Surrogate-model predictions

| Crystal | Functional | Remark | Ideal work of separation [J m⁻²] |
|---|---|---|---|
| KCl(100)/CaO(100) stack | ML-estimated r²SCAN+rVV10 | - | 0.31 |
| AlTaO$_4$(010)/MgWO$_4$(010) stack | ML-estimated r²SCAN+rVV10 | - | 1.86 |
| P21/c Co2Al9(001) on P4/nmm LaSF(001) | ML-estimated r²SCAN+rVV10 | this method failed a lab check: work of separation | 1.06 |
| tetragonal YSi$_2$(001)/CaS(100) stack | ML-estimated r²SCAN+rVV10 | this method failed a lab check: work of separation | 0.7 |
| Ru(0001)/CuBSe$_2$(101) stack | ML-estimated r²SCAN+rVV10 | this method failed a lab check: work of separation | 2.32 |
| LaNi$_2$(110)/MoC(10$\bar{1}$0) stack | ML-estimated r²SCAN+rVV10 | - | 4.1 |
| Sb(0001) on Ga-ended Ti2GaC(0001) (211 MAX structure) | ML-estimated r²SCAN+rVV10 | this method has passed no lab check, and failed one on pairs that react | 0.77 |
| Pm-3m YbIn(110) on Im-3 IrSb3(110) | ML-estimated r²SCAN+rVV10 | this method failed a lab check: work of separation | 1.97 |
| Y$_2$BiO$_2$(101)/Tm(0001) stack | ML-estimated r²SCAN+rVV10 | - | 2.28 |
| cubic TaN(100)/Rb$_2$SnCl$_6$(100) stack | ML-estimated r²SCAN+rVV10 | this method failed a lab check: work of separation | 0.41 |
| CoB(001)/YH$_2$(111) stack | ML-estimated r²SCAN+rVV10 | - | 2.8 |
| Fm-3m Co2FeAl(110) on Pnma Pt2Ge3(001) | ML-estimated r²SCAN+rVV10 | - | 2.84 |
| NbSb$_2$(001)/cubic LaAlO$_3$(110) stack | ML-estimated r²SCAN+rVV10 | this method failed a lab check: work of separation | 1.96 |
| Nb$_2$GaC(0001)/Au(111) stack | ML-estimated r²SCAN+rVV10 | - | 4.12 |
| Ti$_3$SiC$_2$(0001)/InSe(0001) (P6$_3$/mmc) stack | ML-estimated r²SCAN+rVV10 | this method failed a lab check: work of separation | 2.44 |
| Rh(100)/LaZn$_5$(0001) stack | ML-estimated r²SCAN+rVV10 | - | 4.39 |
| TaGe$_2$(10$\bar{1}$1)/Sr$_4$P$_2$O(101) stack | ML-estimated r²SCAN+rVV10 | this method failed a lab check: work of separation | 1.65 |
| Im-3m Mo(111) on I41md NbP(103) | ML-estimated r²SCAN+rVV10 | - | 3.59 |
| WC(10$\bar{1}$0)/Pb$_3$O$_4$(100) stack | ML-estimated r²SCAN+rVV10 | this method failed a lab check: work of separation | 1.58 |
| RhTe(10$\bar{1}$0)/Mo$_2$N(001) stack | ML-estimated r²SCAN+rVV10 | - | 1.75 |
| WC(11$\bar{2}$0)/K$_2$SiF$_6$(110) stack | ML-estimated r²SCAN+rVV10 | this method failed a lab check: work of separation | 0.57 |
| I41/amd Sn(100) on I-42d CdSnP2(110) | ML-estimated r²SCAN+rVV10 | this method failed a lab check: work of separation | 0.88 |
| Cu(001) on a SrO(110) substrate | ML-estimated r²SCAN+rVV10 | this method failed a lab check: a work of adhesion's change between two substrates | 1.38 |
| Au(001) on a β-silicon nitride-type Si$_3$N$_4$(0001) substrate | ML-estimated r²SCAN+rVV10 | this method failed its lab check | 1.08 |
| Fe(100)/Al(110) stack | ML-estimated r²SCAN+rVV10 | - | 4.61 |
| NbSi$_2$(10$\bar{1}$0)/Zn(10$\bar{1}$0) stack | ML-estimated r²SCAN+rVV10 | - | 2.52 |
| P6/mmm AlB2(0001) on I41/amd Sn(101) | ML-estimated r²SCAN+rVV10 | - | 1.15 |
| trigonal La$_2$O$_3$(01$\bar{1}$1)/Ac$_2$O$_3$(0001) stack | ML-estimated r²SCAN+rVV10 | - | 1.43 |
| Fm-3m SrSe(100) on P63/mmc WSe2(0001) | ML-estimated r²SCAN+rVV10 | - | 0.32 |
| Im-3 IrSb3(110) on F-43m BN(110) | ML-estimated r²SCAN+rVV10 | - | 0.95 |
| ZrRu(100)/CuGaS$_2$(110) stack | ML-estimated r²SCAN+rVV10 | this method failed a lab check: work of separation | 2.62 |
| Rh(111)/Cu$_3$Sn(100) stack | ML-estimated r²SCAN+rVV10 | - | 4.1 |